Surrogate-model predictions

According to ML-estimated r2SCAN+rVV10, Pm-3m YbHg(100) on P212121 BaGeO3(001) (remark: this method failed a lab check: work of separation) has an interfacial work of separation of 0.98 J m-2.
According to ML-estimated r2SCAN+rVV10, tetragonal Hf2Si(001) grown on monoclinic TiO(20-1) has an interfacial work of separation of 3.31 J m-2.